Machine-learning estimates, not calculations

NiAl(110) grown on Na2S(110) by estimated r²SCAN+rVV10 (remark: this method failed a lab check: work of separation) → work of separation 0.67 J/m^2
P63/mmc MoS2(0001) on R-3m LaCuO2(01-12) by estimated r²SCAN+rVV10 → work of separation 0.45 J/m^2
Pbam PbZrO3(001) on Fm-3m GeTe(100) by estimated r²SCAN+rVV10 → work of separation 0.79 J/m^2
cubic HfO2(110) grown on LaYO3(100) by estimated r²SCAN+rVV10 → work of separation 2.32 J/m^2
Pm-3m ScPt(110) on P-3m1 Co2AlSi2(0001) by estimated r²SCAN+rVV10 → work of separation 3.24 J/m^2
Ir2P(111) grown on PbCl2(101) by estimated r²SCAN+rVV10 (remark: this method failed a lab check: work of separation) → work of separation 0.78 J/m^2
CoPt(101) grown on Cu2GeTe3(101) by estimated r²SCAN+rVV10 → work of separation 1.86 J/m^2
SbI3(0001) grown on AlP(100) by estimated r²SCAN+rVV10 → work of separation 0.4 J/m^2
Zr5Ge3(0001) grown on RuAl(111) by estimated r²SCAN+rVV10 → work of separation 4.73 J/m^2
Th(111) grown on MgPd(110) by estimated r²SCAN+rVV10 → work of separation 2.41 J/m^2
Fe2O3(0001) grown on SiO2(101) (I-42d) by estimated r²SCAN+rVV10 → work of separation 2 J/m^2
Pm-3m LiTl(111) on Pmmn TaNi3(001) by estimated r²SCAN+rVV10 → work of separation 2.47 J/m^2
HfGe2(001) grown on hexagonal Co(0001) by estimated r²SCAN+rVV10 → work of separation 3.36 J/m^2
Pm-3m RuAl(100) on Pnma PtGe(001) by estimated r²SCAN+rVV10 → work of separation 4.16 J/m^2
P-31m Ta2N(10-10) on I-4 ZnGa2S4(100) by estimated r²SCAN+rVV10 (remark: this method failed a lab check: work of separation) → work of separation 2.1 J/m^2
Fm-3m Ag(100) on I-42d CuInS2(103) by estimated r²SCAN+rVV10 (remark: this method failed a lab check: work of separation) → work of separation 1.32 J/m^2